# A fitted model's guesses (not first-principles results)

ML-r²SCAN with HSE06 band edges gives the point defect Oᵢ in hexagonal cesium neodymium oxide CsNdO₂ [P6₃/mmc, #194] (at the allowed chemical potentials that minimize its formation energy) (remark: further charges may be stable) a formation energy with Fermi level in mid gap of 1.75 eV. ML-r²SCAN with HSE06 band edges gives the point defect V(Na) in tetragonal potassium sodium scandium fluoride K₂NaScF₆ [P-42m, #111] (at the allowed chemical potentials that minimize its formation energy) (remark: further charges may be stable) a formation energy with Fermi level in mid gap of -1.29 eV. an ML model of the study of a defect (r²SCAN+rVV10, against HSE06's band edges) gives the point defect Br(S) in triclinic CuLaLiSiS₃ [P-1, #2] (remark: further charges may be stable) a defect's formation energy in mid-gap, under the growth that favours it of 1.06 eV. ML-r²SCAN+rVV10 with HSE06 band edges predicts that the point defect Hᵢ in monoclinic yttrium bismuth selenide YBiSe₃ [P2₁/m, #11] (at the allowed chemical potentials that minimize its formation energy) (remark: further charges may be stable) has a formation energy with Fermi level in mid gap of 1.31 eV.